Surrogate-model predictions

At the ML-predicted HSE06 level, interstitial Cu next to interstitial K in zinc-blende GaP shows an equilibrium binding energy at mid-gap of -0.15 eV.